Estimates from a network trained on simulations for real and hypothetical materials:

We ran ML-hybrid DFT (HSE06) on the (100) face of LiSb3O8 (space group P21/c) (from the bulk band edges) and found that its ionization energy is 9.5 eV.
When the (11-20) face of K3Ba5Ta7Bi6O33 (space group R3c) (from the bulk band edges) is calculated with ML-hybrid DFT (HSE06), the ionization energy is 6.3 eV.
We ran ML-hybrid DFT (HSE06) on the (101) surface of Ac3MoN5 (space group I4/mcm) (from the bulk band edges) and found that its ionization energy is 3.9 eV.
We ran ML-hybrid DFT (HSE06) on the (110) face of TlFe(MoO4)2 (space group C2/m) (from the bulk band edges) and found that its ionization energy is 8.8 eV.
We ran ML-hybrid DFT (HSE06) on the (110) face of Bi2FeTiO6 (space group P4/nmm) (from the bulk band edges) and found that its ionization energy is 4.7 eV.
We ran ML-DFT (r2SCAN) on the (10-11) face of Y2CS (space group R-3m) (from the bulk band edges) and found that its ionization energy is 4.0 eV.
When the (001) surface of La2Se3 (space group C2/c) (from the bulk band edges) is calculated with ML-hybrid DFT (HSE06), the ionization energy is 5.5 eV.
We ran ML-hybrid DFT (HSE06) on the (010) face of BiOCl (space group P21/c) (from the bulk band edges) and found that its ionization energy is 7.9 eV.
When the (0001) face of CsPbIO6 (space group P6322) (from the bulk band edges) is calculated with ML-hybrid DFT (HSE06), the ionization energy is 6.2 eV.
We ran ML-hybrid DFT (HSE06) on the (100) face of Zn2Co3O8 (space group P4332) (from the bulk band edges) and found that its ionization energy is 7.6 eV.
We ran ML-DFT (r2SCAN) on the (112) face of AlNbO4 (space group I41/a) (from the bulk band edges) and found that its ionization energy is 7.9 eV.
We ran ML-r²SCAN+rVV10 on the (111) face of PuZnF6 (space group P2/c) (from the bulk band edges) and found that its ionization energy is 8.3 eV.
We ran ML-DFT (r2SCAN) on the (01-12) face of Mg3P2 (space group R-3c) (from the bulk band edges) and found that its ionization energy is 4.9 eV.
When the (101) face of Ge2InP (space group I-42d) (from the bulk band edges) is calculated with ML-DFT (r2SCAN), the ionization energy is 4.5 eV.
We ran ML-r²SCAN+rVV10 on the (010) surface of Ba6As3P (space group P21/c) (from the bulk band edges) and found that its ionization energy is 2.7 eV.
When the (0001) face of Sr2H3I (space group P-3m1) (from the bulk band edges) is calculated with ML-hybrid DFT (HSE06), the ionization energy is 5.3 eV.